ML-r2SCAN+rVV10 predicts that NaInS2(10-11) on a cubic CsPbBr3(100) substrate has an interface dipole of -0.58 eV.
ML-r2SCAN+rVV10 gives P42/mnm GeO2(100) on R-3c Al2O3(0001) an interface dipole of 0.13 eV.
ML-r2SCAN+rVV10 predicts that Pt(111) on a KCl(100) substrate has an interface dipole of 1.94 eV.
ML-r2SCAN+rVV10 gives LaMg3(110) on a BaO(100) substrate an interface dipole of 2.77 eV.
ML-r2SCAN+rVV10 gives P-3m1 Ho2O2Se(01-11) on P42/mnm SnO2(110) an interface dipole of -1.12 eV.
ML-r2SCAN+rVV10 gives B6P(01-12) on a P(010) substrate an interface dipole of 0.15 eV.
ML-r2SCAN+rVV10 predicts that PbTe(110) on a BiOCl(001) substrate has an interface dipole of -0.10 eV.
ML-r2SCAN+rVV10 predicts that TaSe3(001) on a BaMgF4(010) substrate, coincidence cell 2 has an interface dipole of 0.01 eV.
ML-r2SCAN+rVV10 gives BaO(100) on a HfS3(001) substrate an interface dipole of -1.53 eV.
ML-r2SCAN+rVV10 predicts that ZnAl2S4(111) on an AgAlSe2(103) substrate has an interface dipole of -0.92 eV.
ML-r2SCAN+rVV10 predicts that ZnAs(010) on an AlGaAs2(100) [zincblende (110)] substrate, coincidence cell 4 has an interface dipole of -0.17 eV.
ML-r2SCAN+rVV10 predicts that Al(111) on a KO(110) substrate has an interface dipole of 3.04 eV.
ML-r2SCAN+rVV10 predicts that rhombohedral MoS2(0001) on a CuAlSe2(103) substrate has an interface dipole of -0.18 eV.
ML-r2SCAN+rVV10 gives Fm-3m BaSe(100) on Fd-3m Si(110), fit 2 an interface dipole of -2.31 eV.
ML-r2SCAN+rVV10 predicts that P4/mmm TiAlN2(001) [rock salt (100)] on I-42d CuGaS2(110) has an interface dipole of -3.05 eV.
ML-r2SCAN+rVV10 predicts that MgMoO4(110) on a PbTe(100) substrate, coincidence cell 2 has an interface dipole of -0.22 eV.